# Approximate values from a learned model (not simulated directly)

We ran ML-DFT-r2SCAN on a (11-20) slab of rhombohedral GaEr7Cl12 (space group R-3) and found that its γ_surf is 0.27 J/m2.